Formula, Space group, Case, Functional, Remark, Result
ordered ZnSn0.5Ge0.5Sb2, "I-4, #82", -, ML-GW (G₀W₀@r²SCAN), -, estimated band gap Eg 0.44 eV
Cs2SiO2(OH)2, "P-1, #2", -, ML-r²SCAN, -, formation energy -2.05 eV atom⁻¹
Cs3CdTe3, "C2/m, #12", -, ML-r²SCAN+rVV10, -, formation energy -1.06 eV atom⁻¹
CaTi2O5, "Pbam, #55", Li substituting for Ca, ML-r²SCAN with HSE06 band edges, further charges may be stable, trap level Et − Ev (0/−1) 1.06 eV
Ca3Pd2P2, "Pbcm, #57", -, ML-r²SCAN, -, plasma frequency 1.05 eV
Pd3P contact on AlN(0001), -, -, ML-r²SCAN, -, interfacial energy γ 1.89 J/m2
YPdTaIn, R3m, -, ML-r²SCAN, -, plasma frequency 2.92 eV
Rb3LiCa2LaBr11, "P21, #4", -, ML-r²SCAN+rVV10, -, effective mass of electrons 35 mₑ
AgInOF2(001) surface, "Pnma, #62", -, ML-r²SCAN+rVV10, -, ionisation energy 6.34 eV
rhombohedral NaYS2(10-14)/hexagonal CdS(10-10) heterojunction, -, -, ML-r²SCAN+rVV10 with HSE06 band edges, -, valence-band edge of the film above that of the substrate -0.30 eV
LaRu2 contact on AlN(000-1), -, -, ML-r²SCAN, -, interfacial energy γ 1.28 J/m2
Bi2CO, "R-3m, #166", -, ML-GGA-PBEsol, -, formation energy -0.18 eV atom⁻¹
Ca3SnO4, P21/c, -, ML-HSE, -, estimated band gap Eg 2.43 eV
La11Mg9Co4, Cmmm, -, ML-r²SCAN, -, formation energy -0.05 eV atom⁻¹
orthorhombic MoO3(100) covered by cubic Mo(100), -, -, ML-r²SCAN+rVV10 with HSE06 band edges, this method failed a lab check, Schottky barrier Φn 0.20 eV
CaRu2MgTe2O12, "Cmm2, #35", -, ML-r²SCAN+rVV10, -, bulk modulus K 181 GPa
TaPd2 on CdS(0001), -, -, ML-r²SCAN with HSE06 band edges, this method failed a lab check, Schottky barrier Φn -0.02 eV
MgZn3Cd2Se6, Cm, -, ML-r²SCAN+rVV10, -, effective mass of electrons 0.147 mₑ
ordered Ga4Si0.25Ge0.75Sb2Se, "Pmm2, #25", -, ML-HSE, -, ε∞ 12.2
AgCu2AsS4, I-42m, As vacancy, ML-HSE, further charges may be stable, trap level Et − Ev (+1/0) 0.67 eV
Zr2PSe2, R-3m, -, ML-r²SCAN, -, bulk modulus K 36.7 GPa
Hf8C4O, "Pmm2, #25", "neutral O vacancy defect, O-rich", ML-r²SCAN, -, formation enthalpy 5.78 eV
amorphous Ru50As50 oxynitride with 10% N, -, -, ML-r²SCAN, a learned potential made the glass, E_form -1.72 eV atom⁻¹
amorphous SiO2-B2O3-P2O5 (molar ratio 77.3:12.3:10.4), -, -, ML-r²SCAN+rVV10, a learned potential made the glass, E_form -2.75 eV atom⁻¹